# Surrogate-model predictions (not simulated directly)

ML-HSE06 gives Zn2InNbN4 (space group #7) a high-frequency dielectric constant of 6.15.

ML-HSE06 gives LaGeAsO6 (space group #149) a high-frequency dielectric constant of 3.52.

ML-HSE06 predicts that Rb2SCl6 (space group #225) has a high-frequency dielectric constant of 3.45.

ML-PBE0 gives Sr2TiGeO6 (space group #225) a high-frequency dielectric constant of 4.41.

ML-HSE06 gives AgReO2F4 (space group #12) a high-frequency dielectric constant of 2.96.

ML-r2SCAN predicts that KAcTiO4 (space group #129) has a high-frequency dielectric constant of 4.13.

ML-HSE06 gives Mg3Np2Sc3Ta5O23 (space group #2) a high-frequency dielectric constant of 4.31.

ML-PBEsol+U predicts that SrSnPtO5 (space group P-42m) has a high-frequency dielectric constant of 5.65.

ML-r2SCAN gives Li6MgCa3Sb2O12 (space group #3) an optical dielectric constant calculated with r2SCAN of 3.29.

ML-r²SCANh gives Mg2SiS4 (space group #11) a high-frequency dielectric constant of 4.51.

ML-r2SCAN gives KAlO2 (space group #156) a high-frequency dielectric constant of 2.61.

ML-r²SCAN+U and HSE06 predicts that C5H12MnN2O9 (space group #2) has a high-frequency dielectric constant of 2.50.

ML-r2SCAN predicts that BiSbSeS2 (space group #62) has an optical dielectric constant calculated with r2SCAN of 12.5.

ML-r²SCAN and PBEsol+U gives Mg2ScCr3O8 (space group #166) a high-frequency dielectric constant of 4.57.

ML-HSE06, on the structure from r²SCAN+U+rVV10 predicts that V3MoO6 (space group R3) has a high-frequency dielectric constant of 6.39.

ML-HSE06 gives BaSc3S28 (space group #5) a high-frequency dielectric constant of 4.73.

ML-r²SCAN and r²SCAN+rVV10 gives HgInAlSe4 (space group #13) a high-frequency dielectric constant of 7.14.

ML-r²SCAN and HSE06 gives Rb3PrPa3As7O22 (space group #148) a high-frequency dielectric constant of 3.19.

ML-r2SCAN gives V2AgScO4 (space group #123) a high-frequency dielectric constant of 7.98.

ML-HSE06 gives LiCoAs2O7 (space group #5) a high-frequency dielectric constant of 3.73.

ML-r2SCAN gives AgBe2ScO4 (space group #166) an optical dielectric constant calculated with r2SCAN of 4.53.

ML-HSE06, on the structure from r²SCAN+U gives RbNa4TlCo2O5 (space group #51) a high-frequency dielectric constant of 3.59.

ML-r²SCAN and r²SCAN+rVV10 predicts that Rb2AgNbTe4 (space group #70) has a high-frequency dielectric constant of 5.90.

ML-r²SCAN and r²SCAN+rVV10 predicts that Cs3RbDy4S8 (space group #166) has a high-frequency dielectric constant of 4.64.

ML-r²SCAN and HSE06 gives ZnTiSb(PO4)3 (space group #161) a high-frequency dielectric constant of 3.34.

ML-HSEsol predicts that BeZnS4 (space group #14) has a high-frequency dielectric constant of 5.66.

ML-r2SCAN predicts that Sb2SnTe4 (space group R-3m) has an optical dielectric constant calculated with r2SCAN of 31.7.

ML-HSE06 predicts that SrDyAuSe3 (space group Pnma) has a high-frequency dielectric constant of 7.02.

ML-r2SCAN gives Sr5W3O14 (space group #9) a high-frequency dielectric constant of 4.22.

ML-r2SCAN predicts that La2O2(CN2) (space group #164) has an optical dielectric constant calculated with r2SCAN of 3.91.

ML-r²SCAN and r²SCAN+rVV10 predicts that In2TeSe2 (space group #109) has a high-frequency dielectric constant of 6.01.

ML-r²SCAN0 gives LaHfSbO6 (space group P312) a high-frequency dielectric constant of 3.43.